Li2PdCl6 (P42/mnm) by ML-r2SCAN+U => vibrational free energy (600 K) -133 meV/atom
MnBr2 (manganese(II) bromide) (R-3m) by ML-r2SCAN+U+rVV10 => vibrational free energy (600 K) -206 meV/atom
Mg8Te7Se (F-43m) by ML-r2SCAN+rVV10 => vibrational free energy (600 K) -179 meV/atom
LaCr2P5O17 (I-4m2) by ML-r2SCAN+U => vibrational free energy (600 K) 7 meV/atom
Cd3Sb4(V2H4)2(OH)2S8 (P-1) by ML-r2SCAN+rVV10 => vibrational free energy (600 K) -29 meV/atom
Ba2CuWO6 (I4/m) by ML-r²SCAN => vibrational free energy (600 K) -85 meV/atom
Na7AcGa7I3Br28 (Cm) by ML-r2SCAN+rVV10 => vibrational free energy (600 K) -236 meV/atom
AgBTe2 (I-42d) by ML-r2SCAN+rVV10 => vibrational free energy (600 K) -168 meV/atom
CsRb4Li3Cd4Si3Sn (P-1) by ML-r²SCAN => vibrational free energy (600 K) -219 meV/atom
PtS3 (P-1) by ML-r2SCAN+rVV10 => vibrational free energy (600 K) -102 meV/atom
NiIr3 (Pm-3m) by ML-r²SCAN => vibrational free energy (600 K) -166 meV/atom
NiZrO3 (R3c) by ML-r²SCAN => vibrational free energy (600 K) -45 meV/atom